Surrogate-model predictions

alpha-Al2O3, nearest-neighbour configuration of a single Ge atom replacing Al and Be occupying one Al site
functional: ML-predicted HSE06
binding energy (positive if they attract) (Be_Al(0) + Ge_Al(+1) → Be_Al–Ge_Al(+1)): 0.24 eV

bixbyite In2O3, complex of a S atom occupying an O site and substitutional Ti on the In sublattice
functional: surrogate HSE06
binding energy (attraction positive) for S_O(+6) + Ti_In(+1) → S_O–Ti_In(+7): -0.92 eV

monoclinic HfO2 (space group P21/c), complex of a single Mg atom replacing Hf and the O interstitial at nearest-neighbour separation
functional: surrogate HSE06
neutral complex dissociation energy: 1.41 eV

diamond cubic Si, C on Si's site next to I on Si's site
functional: surrogate HSE06
binding energy (positive if they attract) (C_Si(0) + I_Si(+1) → C_Si–I_Si(+1)): 1 eV

quartz (SiO2) (space group P3221), Cu_i defect directly beside the K interstitial
functional: ML-predicted HSE06
binding energy when E_F lies at the valence band's top: -1.35 eV

rhombohedral LaAlO3, Na replacing a La atom next to Zr at a La site
functional: surrogate HSE06
binding energy (positive if they attract) (between neutral defects): 4.77 eV

4H-SiC, Fe at an interstitial site immediately neighbouring substitutional F on the C site
functional: ML-HSE06
stabilization energy of the pair in F_C(+1) + Fe_i(0) → F_C–Fe_i(+1): 1.4 eV

wurtzite GaN, nearest-neighbor pair of Sn at a Ga site and In in place of one Ga atom
functional: ML-estimated HSE06
binding energy (positive if they attract) (In_Ga(0) + Sn_Ga(+1) → In_Ga–Sn_Ga(+1)): -0.02 eV

zinc-blende ZnS, yttrium in place of one zinc atom paired with a vacancy on the zinc site
functional: surrogate HSE06
energy lowering upon pairing, Y_Zn(+1) + v_Zn(0) → Y_Zn–v_Zn(+1): 0.57 eV

monoclinic ZrO2 (space group P21/c), nearest-neighbour pair of the Mn_i defect and an empty O lattice site
functional: ML-predicted HSE06
energy gain upon v_O(+2) + Mn_i(+3) → v_O–Mn_i(+5): -0.63 eV

HfSiO4 (space group I41/amd), Fe_Si-Y_Si pair
functional: ML-estimated HSE06
energy lowering upon pairing, Fe_Si(+1) + Y_Si(0) → Fe_Si–Y_Si(+1): 0.62 eV

alpha-CaF2, complex of Zn in place of one Ca atom and a vacant F site
functional: ML-estimated HSE06
binding energy (positive if they attract) (Zn_Ca(0) + v_F(0) → Zn_Ca–v_F(0)): 0.9 eV

rock-salt MgO, single C atom replacing O adjacent to Be on the Mg sublattice
functional: estimated HSE06
binding energy of the complex formed via Be_Mg(0) + C_O(+2) → Be_Mg–C_O(+2): 2.46 eV

wurtzite ZnO (space group P63mc), N on O's site next to interstitial Cu
functional: ML-predicted HSE06
binding energy (positive if they attract) (between neutral defects): 2.11 eV

zinc-blende ZnSe, Te on Se's site next to interstitial Cr
functional: ML-HSE06
defect-pair binding energy for Te_Se(0) + Cr_i(0) → Te_Se–Cr_i(0): 0.25 eV

β-Si3N4, single Sn atom replacing Si next to substitutional Ba on the Si site
functional: ML-predicted HSE06
binding energy (positive if they attract) (Fermi level at the conduction band's bottom): -2.91 eV

Ge-I, nearest-neighbor pair of a K atom at an interstitial site and S replacing a Ge atom
functional: estimated HSE06
binding energy (positive if they attract) (between neutral defects): 0.7 eV

cubic diamond (C), Bi on C's site next to interstitial Cr
functional: ML-estimated HSE06
binding energy in the neutral charge state: 3.16 eV

bulk hexagonal BN, Mo at a site normally held by B and a single Si atom replacing B on neighbouring sites
functional: ML-estimated HSE06
binding energy, neutral complex from neutral partners: 1.22 eV

quartz-type GeO2, nearest-neighbor pair of a Cl interstitial and substitutional Na on the Ge sublattice
functional: surrogate HSE06
energy lowering upon pairing, Na_Ge(-2) + Cl_i(+1) → Na_Ge–Cl_i(-1): 3.11 eV

wurtzite AlN (space group P63mc), Mn_Al-Ti_Al pair
functional: estimated HSE06
pair binding energy at total charge +2: -0.42 eV

bulk 2H-MoS2, nearest-neighbour pair of an extra C atom between lattice sites and Mn at an interstitial site
functional: ML-estimated HSE06
binding energy (positive if they attract) (C_i(0) + Mn_i(0) → C_i–Mn_i(0)): 1.94 eV

zinc-blende InP, 1NN complex of a single F interstitial with Ge on the In sublattice
functional: estimated HSE06
binding energy (positive if they attract) (Ge_In(+1) + F_i(-1) → Ge_In–F_i(0)): 0.45 eV

β-Ga2O3 (space group C2/m), complex of one Al atom in place of a host Ga atom and substitutional Te on the O site at nearest-neighbour separation
functional: estimated HSE06
fixed-charge binding energy for Al_Ga(0) + Te_O(+2) → Al_Ga–Te_O(+2): 0.09 eV